Surrogate-model predictions for materials that may not exist (not simulated directly).

Task: estimate the ML-r2SCAN and HSE06 result for trigonal dysprosium oxysulfide in P-3m1, #164.
Answer: εs 12.7

Task: estimate the ML-DD-r2SCANH with spin-orbit coupling result for orthorhombic RbZnInAsP in Pmm2, #25.
Answer: estimated bandgap energy 1.15 eV

Q: What does ML-r2SCAN+rVV10 with HSE06 band edges give for F-43m CdS(110) on Fm-3m LuN(100)?
A: The band offset VBM(film) − VBM(substrate) is -1.24 eV.

Task: estimate the ML-r2SCAN+rVV10 result for melt-quenched amorphous AlSiBaOxNy (Al:Si:Ba = 37:35:28, O:N = 76:24) (remark: a learned potential made the glass).
Answer: tensile modulus 83 GPa